# Estimates from a network trained on simulations for known or invented materials

We ran ML-r2SCAN+rVV10 shifted to the HSE06 gap on BaYNaSe3 (Cmcm) and found that its photon energy at which the direct absorption coefficient reaches 10 μm⁻¹ is 3.58 eV.

We ran ML-r2SCAN shifted to the HSE06 gap on Tb2Te4O11 (C2/c, No. 15) and found that its photon energy at which the direct absorption coefficient reaches 10 μm⁻¹ is 4.92 eV.

We ran ML-r2SCAN+rVV10 shifted to the HSE06 gap on Rb4USe5 (I4, No. 79) and found that its photon energy at which the direct absorption coefficient reaches 10 μm⁻¹ is 2.21 eV.

We ran ML-r2SCAN+U shifted to the HSE06 gap on Rb6FeF8 (Immm, No. 71) and found that its photon energy at which the direct absorption coefficient reaches 10 μm⁻¹ is 7.44 eV.

When Rb2PtI6 (Fm-3m, No. 225) is calculated with ML-r2SCAN+rVV10 shifted to the HSE06 gap, the photon energy at which the direct absorption coefficient reaches 10 μm⁻¹ is 2.13 eV.

We ran ML-r2SCAN shifted to the HSE06 gap on TmMoO4Cl (P-1, No. 2) and found that its photon energy at which the direct absorption coefficient reaches 10 μm⁻¹ is 5.16 eV.

When SmCeF7 (P21) is calculated with ML-r2SCAN+U shifted to the HSE06 gap, the photon energy at which the direct absorption coefficient reaches 10 μm⁻¹ is 5.34 eV.

We ran ML-r2SCAN+rVV10 shifted to the HSE06 gap on Sr3SbBO3 (P-1, No. 2) and found that its photon energy at which the direct absorption coefficient reaches 10 μm⁻¹ is 3.01 eV.

We ran ML-r2SCAN+U shifted to the HSE06 gap on RbU2(SbO4)3 (P2_1/c, No. 14) and found that its photon energy at which the direct absorption coefficient reaches 10 μm⁻¹ is 4.19 eV.

We ran ML-r2SCAN+rVV10 shifted to the HSE06 gap on Sc3GaTe6 (Cmc21) and found that its photon energy at which the direct absorption coefficient reaches 10 μm⁻¹ is 1.87 eV.

When Ba2ZnO2At2 (C2/m, No. 12) is calculated with ML-r2SCAN shifted to the HSE06 gap+SOC, the photon energy at which the direct absorption coefficient reaches 10 μm⁻¹ is 4.13 eV.

We ran ML-r2SCAN shifted to the HSE06 gap on TiAl6Ag2SnTe9O4 (P-1) and found that its photon energy at which the direct absorption coefficient reaches 10 μm⁻¹ is 2.13 eV.

When BaAu2F12 (P-4m2, No. 115) is calculated with ML-r2SCAN+rVV10 shifted to the HSE06 gap, the photon energy at which the direct absorption coefficient reaches 10 μm⁻¹ is 4.52 eV.

We ran ML-r2SCAN+rVV10 shifted to the HSE06 gap on C14H12Cl2N4S2 (P-1, No. 2) and found that its photon energy at which the direct absorption coefficient reaches 10 μm⁻¹ is 3.90 eV.

We ran ML-r2SCAN+U shifted to the HSE06 gap on SmCd(SeO3)2Cl (P-1, No. 2) and found that its photon energy at which the direct absorption coefficient reaches 10 μm⁻¹ is 5.81 eV.

When K3Na2PbBi3 (Ccc2) is calculated with ML-r2SCAN+rVV10 shifted to the HSE06 gap, the photon energy at which the direct absorption coefficient reaches 10 μm⁻¹ is 1.06 eV.